Estimates, from a fitted model

Columns: ML-estimated fundamental gap [eV]; ML-estimated mean atomic volume [Å³]; ML-estimated zero-frequency dielectric constant
KNa8Ga3P6 | 1.64 23.0 12.7
BiCsSeS [R-3m] | 1.08 32.9 41.1
RbNb3(MoO6)2 | 1.87 13.99 27.6
Bi3Se2BrO11 | 3.42 15.27 26.4
Na2In1.92Ga0.08SiS6 | 3.31 24.6 8.5
Mg2HgTeO6 | 3.20 11.72 11.2
SnNiAg2Se4 | 0.85 24.2 13.4
Zr0.3Cd0.7O2 [P4_2/nmc] | 3.60 12.40 15.3